Estimates from a network trained on simulations for materials that may not exist (not simulated directly).

ML-r²SCAN+rVV10 run on SrZrO3 (001) (Pnma)/TiNiSn (110) (F-43m) (remark: this method failed a lab check) finished: work of separation = 2.4 J/m²
ML-r²SCAN run on Mg4Mn4Al7Ga (C2/m, no. 12) finished: phonon-limited resistivity at 300 K = 41 μΩ cm
ML-r²SCAN run on Mn2CoPt (Pmm2), (010) surface finished: work function = 4.4 eV
ML-r²SCAN run on LaHf2Sn2Rh (20-1) surface (Cm, no. 8) finished: surface energy = 1.2 J/m2
ML-HSE run on Na2Mn3Br8 (R-3m, no. 166) finished: estimated band gap = 4.5 eV
ML-r²SCAN+rVV10 run on amorphous Zr–Te–P–O (25.87 at.% Zr, 6.3 at.% Te, 1 at.% P and 66.83 at.% O) (remark: a learned potential made the glass) finished: density = 5.3 g/cm³
ML-HSE run on C10H20N6NiO8Sc2 (P-1, no. 2) finished: estimated band gap = 4.4 eV
ML-r²SCAN run on Sr3Al6In6Pt6Rh (12-30) surface (P-6, no. 174) finished: surface energy = 1.1 J/m2
ML-r²SCAN run on V12MnSn3 (Pmmm, no. 47) finished: estimated band gap = 0.0 eV
ML-r²SCAN+rVV10 with HSE06 band edges run on SnSe2 monolayer/Sn (101) interface (remark: this method failed a lab check) finished: electron barrier = 0.0 eV
ML-r²SCAN with HSE06 band edges run on LuSbS3 (P2_1/m, no. 11), magnesium incorporated on the lutetium sublattice (remark: further charges may be stable) finished: transition level above valence band (+1/0) = 0.0 eV
ML-r²SCAN run on NiW on amorphous ZrO2 (remark: a learned potential made the glass) finished: unrelaxed work of separation = 2.6 J/m²